compound	symmetry	functional	real part of the relative permittivity at 633 nm
Zn3Fe3Sn6Ge	R3m	ML-DFT (r2SCAN)	-2.3
AlNi₇Pd₃SrTi₉	I4/m	ML-DFT (r2SCAN)	3.6
YGa2Ni4Ge4	Immm	ML-DFT (r2SCAN)	3.7
MgSi₆Y	P4/mmm	ML-DFT (r2SCAN)	-13.9
ScNi11Si	C2/m	ML-DFT (r2SCAN)	-8.9
BiCa₂RuSn₄	Amm2	ML-DFT (r2SCAN)	4.0
Ca₂Mn₂Ni₄Sb₅Zn	P4̄m2	ML-DFT (r2SCAN)	4.9
N₁₁Pb₃Ru₃Sr₁₆	P2/m	ML-DFT (r2SCAN)	6.6
Fe₁₂Ga₇Pd₄Sn	P4̄	ML-DFT (r2SCAN)	-4.2
Nb4GeC3	P63/mmc	ML-DFT (r2SCAN)	-1.9
La3Ce4Mg20Ge10	P-31m	ML-DFT (r2SCAN)	4.9
Ga₃Ni₂Ti₂	Cmmm	ML-DFT (r2SCAN)	0.1